Surrogate-model predictions

baddeleyite-type HfO2, P occupying one Hf site and the Ca-on-Hf substitution side by side by surrogate HSE06 → complex binding energy for total charge +2 1.17 eV